Surrogate-model predictions

A defect pair of a Ta dopant on a Hf site and a vanadium interstitial defect in monoclinic HfO$_2$ (P2$_1$/c) was studied in ML-DFT-HSE06 (remark: shallow levels aren't counted), where its transition level above valence band (+1/0) equals 4.23 eV.
Within ML-predicted r2SCAN, interstitial Sc carrying total charge +1 in Al2O3 (θ-phase) is found to have a migration barrier of 0.97 eV.